Estimated by a model fitted to DFT

compound & symmetry & case & functional & remark & result \\
\hline
monoclinic Ga$_{2}$O$_{3}$ & - & Cl–Mn defect pair (Cl$_{O}$–Mn$_{Ga}$) & ML-HSE06 & shallow levels aren't counted & (+/0) CTL above the VBM 2.23 eV \\
α-Ge & - & Br-vacancy complex (Br$_{Ge}$–V$_{Ge}$) & ML-HSE06 & shallow levels aren't counted & (0/-) CTL above the VBM 0.23 eV \\
antiferrodistortive SrTiO$_{3}$ & - & Be–Cl defect pair (Be$_{Sr}$–Cl$_{O}$) & surrogate HSE06 & - & binding energy of the complex for Be$_{Sr}$ (q = +1) + Cl$_{O}$ (q = +1) + h⁺ ⇌ (Be$_{Sr}$-Cl$_{O}$) (q = +3) (positive means attraction) 0.74 eV \\
ZnO & P63mc & Si migration by the interstitial mechanism, wurtzite, charge +2 & estimated r²SCAN & - & migration barrier 1.07 eV \\
zinc-blende ZnS & - & O–O defect pair (O$_{i}$–O$_{i}$) & ML-estimated HSE06 & - & binding energy of the complex for O$_{i}$ (q = -2) + O$_{i}$ (q = 0) ⇌ (O$_{i}$-O$_{i}$) (q = -2) (positive means attraction) 0.66 eV \\
fluorite CaF$_{2}$ & - & C–Ti defect pair (C$_{F}$–Ti$_{Ca}$) & estimated HSE06 & - & binding energy of the complex for C$_{F}$ (q = -1) + Ti$_{Ca}$ (q = 0) ⇌ (C$_{F}$-Ti$_{Ca}$) (q = -1) (positive means attraction) 2.51 eV \\
c-In$_{2}$O$_{3}$ & - & Be–Mg defect pair (Be$_{In}$–Mg$_{In}$) & surrogate HSE06 & - & binding energy of the complex for Be$_{In}$ (q = -1) + Mg$_{In}$ (q = -1) ⇌ (Be$_{In}$-Mg$_{In}$) (q = -2) (positive means attraction) -0.33 eV \\
rutile SnO$_{2}$ & - & Cu–S defect pair (Cu$_{Sn}$–S$_{O}$) & estimated HSE06 & - & binding energy of the complex for Fermi energy at the conduction band edge (positive means attraction) 1.03 eV \\
AlN (aluminum nitride) & P6$_{3}$mc & Mg$_{i}$ migration, wurtzite, net charge 0 & estimated HSE06 & - & migration barrier 1.4 eV \\
zinc-blende GaP & F-43m & As–Re defect pair (As$_{Ga}$–Re$_{Ga}$) & ML-estimated HSE06 & - & binding energy of the complex for As$_{Ga}$ (q = +2) + Re$_{Ga}$ (q = +1) ⇌ (As$_{Ga}$-Re$_{Ga}$) (q = +3) (positive means attraction) -0.56 eV \\
InGaZnO$_{4}$ (indium gallium zinc oxide) & P2/m & N–Zr defect pair (N$_{O}$–Zr$_{In}$), ordered alloy & ML-HSE06 & - & binding energy of the complex for N$_{O}$ (q = 0) + Zr$_{In}$ (q = +1) ⇌ (N$_{O}$-Zr$_{In}$) (q = +1) (positive means attraction) -0.16 eV \\
hexagonal La2O3 & P-3m1 & In on La's site next to interstitial F & ML-estimated HSE06 & shallow levels aren't counted & (+/0) CTL below the CBM 4.74 eV \\
SiC & F-43m & diffusion of C-site Cr via C vacancies, 3C, net charge 0 & ML-r²SCAN & - & migration barrier 5.46 eV \\
wurtzite GaN & - & Mn–Mn defect pair (Mn$_{Ga}$–Mn$_{Ga}$) & ML-HSE06 & - & binding energy of the complex for Mn$_{Ga}$ (q = +1) + Mn$_{Ga}$ (q = +1) ⇌ (Mn$_{Ga}$-Mn$_{Ga}$) (q = +2) (positive means attraction) 0.15 eV \\
hafnon (HfSiO$_{4}$) & - & Al–Be defect pair (Al$_{Hf}$–Be$_{Hf}$) & surrogate HSE06 & - & binding energy of the complex for Al$_{Hf}$ (q = 0) + Be$_{Hf}$ (q = 0) ⇌ (Al$_{Hf}$-Be$_{Hf}$) (q = 0) (positive means attraction) 1.26 eV \\
HfO$_{2}$ (hafnium oxide) & Pca2$_{1}$ & Mn$_{i}$ migration, polar orthorhombic, doubly positive & ML-HSE06 & - & migration barrier 2.89 eV \\
Si2N2O & Cmc21 & O on Si's site next to S on N's site & surrogate HSE06 & shallow levels aren't counted & (-/2-) CTL above the VBM 5.07 eV \\
theta-Al2O3 & C2/m & Si on Al's site next to Te on O's site & ML-estimated HSE06 & - & binding energy of the complex for Si$_{Al}$ (q = -1) + Te$_{O}$ (q = 0) ⇌ (Si$_{Al}$-Te$_{O}$) (q = -1) (positive means attraction) 1.21 eV \\
bromellite (BeO) & - & Ge–I defect pair (Ge$_{Be}$–I$_{O}$) & surrogate HSE06 & - & binding energy of the complex for Ge$_{Be}$ (q = +2) + I$_{O}$ (q = +1) ⇌ (Ge$_{Be}$-I$_{O}$) (q = +3) (positive means attraction) -1.35 eV \\
alpha-SnO & P4/nmm & As–Y defect pair (As$_{Sn}$–Y$_{Sn}$) & ML-HSE06 & - & binding energy of the complex for As$_{Sn}$ (q = +1) + Y$_{Sn}$ (q = +1) ⇌ (As$_{Sn}$-Y$_{Sn}$) (q = +2) (positive means attraction) 0.02 eV \\
B1 MgO & - & Lu–vacancy defect pair (Lu$_{Mg}$–V$_{O}$) & surrogate HSE06 & shallow levels aren't counted & (+/0) CTL above the VBM 5.8 eV \\
rhombohedral LaAlO$_{3}$ & - & Ga–Si defect pair (Ga$_{O}$–Si$_{La}$) & estimated HSE06 & shallow levels aren't counted & (2+/+) CTL below the CBM 2.34 eV \\
BAs & F-43m & H$_{i}$ migration, zinc-blende, singly positive & ML-HSE06 & - & migration barrier 0.61 eV \\
rutile GeO$_{2}$ & P4$_{2}$/mnm & F–Na defect pair (F$_{O}$–Na$_{i}$) & ML-estimated HSE06 & shallow levels aren't counted & (2+/0) CTL above the VBM 3.63 eV \\
Cu$_{2}$O (copper oxide) & Pn-3m & N$_{i}$ migration, cuprite, singly negative & ML-r²SCAN & - & migration barrier 1.02 eV \\
alpha-quartz SiO$_{2}$ & P3$_{2}$21 & Be–C defect pair (Be$_{Si}$–C$_{O}$) & estimated HSE06 & - & binding energy of the complex for Be$_{Si}$ (q = -1) + C$_{O}$ (q = +2) ⇌ (Be$_{Si}$-C$_{O}$) (q = +1) (positive means attraction) 6.59 eV \\
ZrO2 & P21/c & Ni migration by the vacancy mechanism, monoclinic, on Zr's site, paired with a vacancy of Zr, charge +2 & surrogate HSE06 & - & migration barrier 3.08 eV \\
CuAu-I ordered In$_{0.5}$Ga$_{0.5}$As & P-4m2 & Ca–vacancy defect pair (Ca$_{Ga}$–V$_{As}$), ordered alloy & ML-predicted HSE06 & - & binding energy of the complex for neutral pair from neutral constituents (positive means attraction) 1.51 eV \\
ZnSe (zinc selenide) & F-43m & Sb$_{i}$ migration, zinc-blende, triply positive & surrogate r²SCAN & - & migration barrier 1.19 eV \\
β-Si3N4 & P63/m & Zn on Si's site next to a vacancy of Si & ML-estimated HSE06 & shallow levels aren't counted & (0/-) CTL above the VBM 1.29 eV \\
BN & F-43m & Nb on B's site next to interstitial Fe & ML-estimated HSE06 & - & binding energy of the complex for neutral pair from neutral constituents (positive means attraction) 1.69 eV \\
zinc-blende Si$_{0.5}$Ge$_{0.5}$ & F-43m & Mg–Na defect pair (Mg$_{Ge}$–Na$_{Ge}$), ordered alloy & estimated HSE06 & - & binding energy of the complex for Mg$_{Ge}$ (q = -2) + Na$_{Ge}$ (q = 0) ⇌ (Mg$_{Ge}$-Na$_{Ge}$) (q = -2) (positive means attraction) 0.57 eV \\